Estimated by a model fitted to DFT

surrogate HSE06 predicts that the interstitial C atom carrying total charge +2 in Al2O3 (corundum) has a hopping barrier for long-range diffusion of 3.32 eV.
surrogate HSE06 predicts that Ti at a site normally held by Hf adjacent to the W-on-Hf substitution in monoclinic HfO2 has a charge-neutral pair binding energy of 0.12 eV.
ML-predicted HSE06 predicts that the V_Si defect with a single K interstitial as its nearest neighbour in 3C-SiC has a pair binding energy at total charge +1 of 1.08 eV.